Surrogate-model predictions

* wurtzite AlN (P63mc), nearest-neighbor pair of substitutional antimony on the aluminum sublattice and a magnesium atom occupying an aluminum site: surrogate HSE06 binding energy of the complex formed via Mg_Al(-1) + Sb_Al(+2) → Mg_Al–Sb_Al(+1) 1.07 eV